Output of a DFT surrogate for possibly hypothetical materials:

According to ML-r²SCAN with HSE06 band edges, a N_{i} center in Si3N4 in #176 (remark: further charges may be stable) has a transition level above valence band (0/-1) of 2.4 eV. At the ML-r²SCAN+rVV10 with HSE06 band edges level, a Ge_{N} center in ZnN6 in #14 (remark: further charges may be stable) shows a transition level above valence band (0/-1) of 2.4 eV. According to ML-DFT-HSE06, a W_{Ta} center in titanite-type TaAlCaO5 (remark: further charges may be stable) has a transition level above valence band (0/-1) of 4.5 eV. At the ML-r²SCAN with HSE06 band edges level, a N_{O} center in TaYO4 in #13 (remark: further charges may be stable) shows a transition level above valence band (0/-1) of 1.9 eV. According to ML-r²SCAN+rVV10 with HSE06 band edges, an O_{Sb} center in KSb2 in #12 (remark: further charges may be stable) has a transition level above valence band (0/-1) of 0.1 eV. According to ML-r²SCAN+rVV10 with HSE06 band edges, Al on Si's site in Ge2SiS4 in P21/c (remark: further charges may be stable) has a transition level above valence band (0/-1) of 0.5 eV. At the ML-r²SCAN with HSE06 band edges level, an O_{Mn} center in ordered Ba0.25Sr1.75MnO3 in #1 (remark: further charges may be stable) shows a transition level above valence band (0/-1) of 1.2 eV. At the ML-r²SCAN with HSE06 band edges level, a V_{O} center in Ta3BiSb12O32 in #1 (remark: further charges may be stable) shows a transition level above valence band (0/-1) of 2.4 eV. At the ML-DD-RSH-CAM level, O vacancy in BaCaO2 in I41/amd (remark: further charges may be stable) shows a transition level above valence band (0/-1) of 5.2 eV. At the ML-r²SCAN with HSE06 band edges level, a Cd_{O} center in HgCd5ZnBa5O12 in #63 (remark: further charges may be stable) shows a transition level above valence band (0/-1) of 2.1 eV. At the ML-r²SCAN with HSE06 band edges level, a V_{Sr} center in SrO2 in #205 (remark: further charges may be stable) shows a transition level above valence band (0/-1) of 1.3 eV. At the ML-r²SCAN+rVV10 with HSE06 band edges level, a Mg_{Al} center in AlSb in #186 (remark: further charges may be stable) shows a transition level above valence band (0/-1) of 0.0 eV.